# Properties predicted by machine learning for known or invented materials (not simulated directly)

Calculations on BiRhO3 in R-3c with ML-r2SCAN+U shifted to the HSE06 gap yield an estimated onset above band gap of 0.289 eV.

With ML-r2SCAN shifted to the HSE06 gap, we obtain for Rb4Sc3AsS8 in R-3m an estimated onset above band gap of 0.369 eV.

Calculations on Li2Ti4Nb3As3O24 in Imma with ML-r2SCAN shifted to the HSE06 gap yield an estimated onset above band gap of 0.450 eV.

Calculations on BaLa2ZnO6 in P-1 with ML-r2SCAN+U shifted to the HSE06 gap yield an estimated onset above band gap of 0.190 eV.